Estimated by a model fitted to DFT

Within ML-r2SCAN+rVV10, a film of tetragonal Nb5Se4(110) on trigonal MgBr2(0001) (remark: this method failed a lab check: work of separation) is found to have a work of separation of 0.19 J/m².
a film of orthorhombic FeAl3Si2(100) on cubic NdMg2(100) was studied in ML-r2SCAN+rVV10, where its work of separation equals 2.26 J/m².
Within ML-r2SCAN+rVV10, Fm-3m Al(100) on Im-3m Fe(111) is found to have a work of separation of 4.08 J/m².
Within ML-r2SCAN+rVV10, a film of cubic LiGa(111) on cubic GaP(110) (remark: this method failed a lab check: work of separation) is found to have a work of separation of 1.01 J/m².
Within ML-r2SCAN+rVV10, a film of rhombohedral B13C2(01-12) on rhombohedral CaCN2(01-12) (remark: this method failed a lab check: work of separation) is found to have a work of separation of 1.57 J/m².
Within ML-r2SCAN+rVV10, a film of orthorhombic TaVO5(010) on trigonal La2O2Se(0001) is found to have a work of separation of 0.96 J/m².
a film of cubic Cu(110) on hexagonal MoC(10-11) was studied in ML-r2SCAN+rVV10, where its work of separation equals 3.11 J/m².
Within ML-r2SCAN+rVV10, a film of cubic Li(100) on orthorhombic YGe3(021) is found to have a work of separation of 1.9 J/m².
a film of TaN(11-20) [P-6m2] on cubic SrCl2(110) was studied in ML-r2SCAN+rVV10 (remark: this method failed a lab check: work of separation), where its work of separation equals 1.15 J/m².
a film of tetragonal Mo5Ge3(101) on tetragonal Ti3Ge(101) was studied in ML-r2SCAN+rVV10, where its work of separation equals 4.17 J/m².
Within ML-r2SCAN+rVV10, a film of hexagonal C(0001) on trigonal SrZn2P2(0001) (remark: this method failed a lab check: work of separation) is found to have a work of separation of 0.35 J/m².
Within ML-r2SCAN+rVV10, P63/mmc Ru(10-11) on P3121 IrGe4(10-10) is found to have a work of separation of 3.35 J/m².
a film of monoclinic CoGe(110) on tetragonal CoPt(101) was studied in ML-r2SCAN+rVV10, where its work of separation equals 3.22 J/m².
Within ML-r2SCAN+rVV10, a film of tetragonal CdZnTe2(001) [zincblende (100)] on cubic AlSb(110) is found to have a work of separation of 0.5 J/m².
Within ML-r2SCAN+rVV10, a film of cubic V(110) on hexagonal C(0001) is found to have a work of separation of 1.9 J/m².
Pnma SnSe(100) on Pbca HfO2(011) was studied in ML-r2SCAN+rVV10, where its work of separation equals 0.63 J/m².
a film of tetragonal TiAl(001) on hexagonal Ti3Al(0001) was studied in ML-r2SCAN+rVV10, where its work of separation equals 4.27 J/m².
Pa-3 CuS2(110) on Fm-3m Cs2ZrCl6(110) was studied in ML-r2SCAN+rVV10 (remark: this method failed a lab check: work of separation), where its work of separation equals 0.19 J/m².
a film of tetragonal V3B2(100) on tetragonal AgAuF4(101) was studied in ML-r2SCAN+rVV10 (remark: this method failed a lab check: work of separation), where its work of separation equals 3.88 J/m².
a film of hexagonal SrCuAs(0001) on orthorhombic K2S3(110) was studied in ML-r2SCAN+rVV10, where its work of separation equals 1.01 J/m².
Within ML-r2SCAN+rVV10, a Ni(001) coating on LaOBr(001) (remark: this method failed a lab check: a work of adhesion's change between two substrates) is found to have a work of separation of 0.66 J/m².
a film of orthorhombic YGe3(010) on orthorhombic BaZnF4(110) was studied in ML-r2SCAN+rVV10 (remark: this method failed a lab check: work of separation), where its work of separation equals 2.06 J/m².
a film of tetragonal TaO2(110) on monoclinic Ni3Sn4(001) was studied in ML-r2SCAN+rVV10, where its work of separation equals 1.19 J/m².
Within ML-r2SCAN+rVV10, a film of cubic V(100) on orthorhombic RuB2(001) is found to have a work of separation of 5.48 J/m².